Estimated by a model fitted to DFT

When Ru_int^+2 in HfO2 (polar orthorhombic) is calculated with ML-HSE06, the migration barrier is 3.33 eV.

We ran estimated r2SCAN on Fe migration by the interstitial mechanism in LaAlO3 (R-3c) (rhombohedral, charge 0) and found that its migration energy is 1.31 eV.

We ran estimated HSE06 on B replacing a W atom next to interstitial O in 2H-WS2 (P63/mmc) and found that its binding energy (positive if they attract) (between neutral defects) is 0.99 eV.

When substitutional C on the O sublattice paired with O substituting for Ga in β-Ga2O3 is calculated with estimated HSE06 (remark: shallow levels aren't counted), the transition level above valence band (-1/-2) is 4.12 eV.

We ran surrogate HSE06 on a Cu atom at an interstitial site next to a Fe interstitial in A-type La2O3 (remark: shallow levels aren't counted) and found that its +1/-1 charge-state transition energy above the VBM is 4.5 eV.

We ran estimated HSE06 on the 0 state of vacancy-assisted As on Te sites (with V_Te) in ZnTe (zinc-blende) and found that its kinetic barrier to long-range diffusion is 1.76 eV.

When an extra, interstitial nickel atom beside a molybdenum atom occupying an indium site in c-In2O3 is calculated with ML-HSE06 (remark: shallow levels aren't counted), the position of the +2/+1 level above the VBM is 2.19 eV.

When Br on N's site next to Hf on Al's site in wurtzite AlN (P63mc) is calculated with surrogate HSE06, the pair binding energy at total charge +1 is 0.73 eV.

We ran ML-predicted r2SCAN on the Mn_Y-V_Y pair in charge state -2 in Y2O3 (Ia-3) (bixbyite) and found that its long-range migration barrier is 2.57 eV.

When the Co_i-H_i complex in zinc-blende InP (F-43m) is calculated with ML-estimated HSE06 (remark: shallow levels aren't counted), the (+2/0) level measured from the valence band maximum is 0.78 eV.

We ran estimated HSE06 on the Hf_Ga-V_Ga complex in ZB GaAs and found that its complex binding energy for total charge 0 is 0.56 eV.

When the 1NN complex of C at a site normally held by O with In substituting for Si in hafnon, HfSiO4 is calculated with ML-estimated HSE06, the binding energy at E_F = the conduction band's bottom is -0.72 eV.